Neural-network predictions for possibly hypothetical materials:

We ran ML-r2SCAN meta-GGA on a-Ba0.66Ta0.24W0.1O1.56 (remark: a learned potential made the glass) and found that its static dielectric constant is 14.2. When amorphous zirconium silicon oxynitride (Zr0.83Si0.17O0.918N0.721) is calculated with ML-r2SCAN meta-GGA (remark: a learned potential made the glass), the static dielectric constant is 25.1. When amorphous Si88Ta12 oxide is calculated with ML-r2SCAN meta-GGA (remark: a learned potential made the glass), the static dielectric constant is 4.64. When amorphous Sb4Se63Te33 is calculated with ML-r2SCAN meta-GGA (remark: a learned potential made the glass), the static dielectric constant is 20.6. When amorphous As73Se22Zn5 oxide is calculated with ML-r2SCAN meta-GGA (remark: a learned potential made the glass), the static dielectric constant is 9.1. We ran ML-r2SCAN meta-GGA on amorphous hafnium yttrium oxynitride (Hf0.9Y0.1O0.78N0.78) (remark: a learned potential made the glass) and found that its static dielectric constant is 24.5. When amorphous Hf50Ge34Zr16 oxide is calculated with ML-r2SCAN meta-GGA (remark: a learned potential made the glass), the static dielectric constant is 15.0. When amorphous Ca78Co22 oxide is calculated with ML-r2SCAN meta-GGA (remark: a learned potential made the glass), the static dielectric constant is 13.7. We ran ML-r2SCAN meta-GGA on a-In0.44Al0.23Sn0.18Ga0.15O1.59 (remark: a learned potential made the glass) and found that its static dielectric constant is 13.6. When amorphous silicon lanthanum oxynitride (Si0.87La0.13O1.222N0.475) is calculated with ML-r2SCAN meta-GGA (remark: a learned potential made the glass), the static dielectric constant is 7.7. We ran ML-r2SCAN meta-GGA on a-Ge0.57Si0.43Ox (remark: a learned potential made the glass) and found that its static dielectric constant is 4.72. When amorphous Zn42Ag26Sn17In15 oxide is calculated with ML-r2SCAN meta-GGA (remark: a learned potential made the glass), the static dielectric constant is 15.2. When amorphous Al0.61C0.39 alloy (density 2.631 g/cm³) is calculated with ML-r2SCAN meta-GGA (remark: a learned potential made the glass), the static dielectric constant is 15.0. When a-Nb0.53Si0.21Zr0.16Al0.1O2.21 is calculated with ML-r2SCAN meta-GGA (remark: a learned potential made the glass), the static dielectric constant is 14.8. We ran ML-r2SCAN meta-GGA on a-La0.53Nb0.32Ga0.15O1.82 (remark: a learned potential made the glass) and found that its static dielectric constant is 21.9. We ran ML-r2SCAN meta-GGA on a-Al0.64Hf0.2Sr0.16O1.52 (remark: a learned potential made the glass) and found that its static dielectric constant is 11.0. When a-Zn0.4Ti0.31Sn0.29O1.6 is calculated with ML-r2SCAN meta-GGA (remark: a learned potential made the glass), the static dielectric constant is 18.2. When a-La0.45Si0.38Zr0.17O1.78 is calculated with ML-r2SCAN meta-GGA (remark: a learned potential made the glass), the static dielectric constant is 16.2. When a-In0.7Ga0.2Al0.1Ox is calculated with ML-r2SCAN meta-GGA (remark: a learned potential made the glass), the static dielectric constant is 14.6. When a-Te0.48Se0.39Ge0.13 is calculated with ML-r2SCAN meta-GGA (remark: a learned potential made the glass), the static dielectric constant is 19.3. When a-Sn0.59Ge0.34In0.07O1.96 is calculated with ML-r2SCAN meta-GGA (remark: a learned potential made the glass), the static dielectric constant is 12.7. We ran ML-r2SCAN meta-GGA on amorphous Sb22Ge12Si15Te51 (remark: a learned potential made the glass) and found that its static dielectric constant is 23.7. We ran ML-r2SCAN meta-GGA on amorphous La82In18 oxide (remark: a learned potential made the glass) and found that its static dielectric constant is 24.6. When amorphous Ge3S4Se93 is calculated with ML-r2SCAN meta-GGA (remark: a learned potential made the glass), the static dielectric constant is 7.9.